Wherever a method is named below, the value is a machine-learned estimate of what it would give, not a calculation or measurement. Some random noise has been added.

Next is the Sn(100)/W-terminated W2B(001) junction incorporating 9.7 N atoms per square nanometre (remark: not checked against measurements), where ML-r2SCAN meta-GGA puts the relaxed work of separation at 0.9 J m-2.
With exchange and correlation described by ML-r2SCAN meta-GGA, the relaxed work of adhesion for bixbyite-type In2O3(110) covered first with N at an areal density of 8.3 nm^-2 and then with CuPd(110) (remark: not checked against measurements) is 0.2 J m-2.
ML-HSE06 hybrid DFT predicts the association energy (neutral defects, energy released on pairing) for B on Ga's site next to interstitial H in β-Ga2O3 (C2/m) to be 2.2 eV.
As for a complex of vanadium at an interstitial site and substitutional palladium in α-Ge, the pair binding energy (neutral defects, positive if bound) with ML-HSE06 hybrid DFT comes out at 1.79 eV.
Estimated complex binding energy (energy released on pairing) for neutral defects for a vacancy of Ge next to interstitial S in zinc-blende SiGe (F-43m, an ordered alloy) (ML-HSE06 hybrid DFT): 2.9 eV.
Property: pair binding energy (positive if bound) for neutral defects; system: the S–Zr complex (SO–ZrLa) in hexagonal lanthanum sesquioxide; ML-HSE06 hybrid DFT value: 0.30 eV.
Applied to one H atom in an interstitial position placed at the ErSi-on-Ge(110) interface (remark: an idealized interface), ML-r2SCAN meta-GGA gives the segregation energy (negative when the best interface site is more stable than a site inside the semiconductor) as -1.7 eV.
With the ML-HSE06 hybrid DFT functional, the total binding energy (energy released on assembling the neutral cluster from isolated neutral defects) for a complex of one vacancy and one B and three Mg on adjoining lattice sites in diamond-cubic germanium works out to 2.73 eV.
The ML-r²SCAN+rVV10 prediction for the impurity-modified work of separation of the Sn(100)/TiSi(210) junction incorporating 4.1e14 atoms/cm² of B (remark: this method has passed no lab check, and failed one on pairs that react) is 1.77 J m-2.
With the ML-r2SCAN meta-GGA functional, the interface segregation energy (referenced to the dopant inside the semiconductor, negative if the best interface site attracts it) for a single Sb atom replacing Ge at the interface that Ge(001) forms with V5Si3 (relaxed from COD 1539602) (remark: an idealized interface) works out to -1.3 eV.
The ML-HSE06 hybrid DFT prediction for the E_bind for neutral pair from neutral constituents (energy cost of separating the pair) of the complex formed by substitutional Li on the Ge site and substitutional Mg on the Ge site in zinc-blende SiGe (ordered alloy) is about 2.9 eV.
In the case of Cu(001) bonded to MoB(112) with S impurities at 6.5e14 cm⁻² in between (remark: this method has passed no lab check, and failed one on pairs that react), the interfacial work of separation from ML-r²SCAN+rVV10 is about 1.2 J m-2.
The ML-r²SCAN+rVV10 result for the interfacial work of separation (both surfaces relaxed, impurity retained by the one that binds it more strongly) of an interface holding Cl at an areal density of 13.2 nm^-2 between TiN(001) and TiSi-terminated Ti5Si3(0001) (remark: this method has passed no lab check, and failed one on pairs that react) is 1.7 J m-2.
The table lists the ML-r2SCAN meta-GGA energy of segregation (dopant at the optimal interface site minus dopant in the semiconductor) for the Hf5Ge3/Si(111) heterointerface hosting a substitutional Te atom (remark: an idealized interface) as about -2.2 eV.
Note on a Cu–Sb defect pair ($\mathrm{Cu_{In}}$–$\mathrm{Sb_{As}}$) in CuAu-I ordered InGaAs$_{2}$ (ordered alloy): pair binding energy (positive = bound) for neutral pair from neutral constituents with ML-HSE06 hybrid DFT is about 0.5 eV.
For the Ru_i defect attached to the vacancy-dopant cluster Mg3V in α-germanium, ML-HSE06 hybrid DFT gives the incremental binding energy (separate cluster and interstitial minus the combined complex, all neutral) as 2.1 eV.
For reference, the ML-r2SCAN meta-GGA bulk-to-interface segregation energy for the Ni3Ge (Cu3Au type)/Ge(111) interface with As on the Ge sublattice (remark: an idealized interface) is about -1.2 eV.
[ML-r²SCAN+rVV10] The relaxed film-substrate work of separation for NiAl(110) deposited over N impurities at 2.2e14 cm⁻² on HfN(001) (remark: this method has passed no lab check, and failed one on pairs that react) is about 2.96 J m-2.
